Estimates from a network trained on simulations (not calculations):

monoclinic La5Cu2Zn3Al15 [Cm] | ML-DFT (r2SCAN) | formation energy with spin-orbit coupling -0.45 eV/atom
orthorhombic CaTiO3 [Pbcm] | ML-r2SCAN shifted to the HSE06 gap | refractive index at 589 nm (along c) 2.31